According to ML-r²SCAN+rVV10, a trigonal Ta2C (10-10)/hexagonal YSi2 (10-11) stack has a contact potential of 0.07 eV.

According to ML-r²SCAN+rVV10, Cmcm ZrSi2(010) on Fd-3m ZrW2(100) has a contact potential of 1.31 eV.

According to ML-r²SCAN+rVV10, Fm-3m Ag(111) on Pm-3m Fe4N(100) has a contact potential of 0.30 eV.

According to ML-r²SCAN+rVV10, I4/mcm Co2B(101) on P21/m ZrTe3(10-1) has a contact potential of -0.20 eV.

At the ML-r²SCAN+rVV10 level, P63/mmc Ti2AlN(0001) on P63/mmc NiSb(0001) shows a contact potential of 0.32 eV.

According to ML-r²SCAN+rVV10, a cubic YB12 (100)/monoclinic TiO (20-1) stack has a contact potential of 2.35 eV.

At the ML-r²SCAN+rVV10 level, a cubic TiN (100)/D03 LaMg3 (110) stack shows a contact potential of -0.83 eV.

At the ML-r²SCAN+rVV10 level, a tetragonal WSi2 (101)/hexagonal Pt2Ge (10-11) stack shows a contact potential of 0.06 eV.

According to ML-r²SCAN+rVV10, Pm-3m NbIr3(100) on Fm-3m InTe(100) has a contact potential of 0.66 eV.

According to ML-r²SCAN+rVV10, a rutile-type RuO2 (110)/tetragonal Hf3Ge (100) stack has a contact potential of 1.96 eV.

At the ML-r²SCAN+rVV10 level, Pbcn Mo2C(101) on Fm-3m Cu(110) shows a contact potential of -0.45 eV.

At the ML-r²SCAN+rVV10 level, P4/mmm FeNi(001) on P21/m MoTe2(001) shows a contact potential of -0.12 eV.